Machine-learning estimates, not calculations

- HfN(100)/Ba2HfS4(001) interface: ML-predicted r²SCAN+rVV10 (remark: this method failed a lab check: work of separation) work of separation per unit area 1 J m⁻²
- Fm-3m YP(100) on Cmcm Pd3Te2(010): ML-predicted r²SCAN+rVV10 work of separation per unit area 1.67 J m⁻²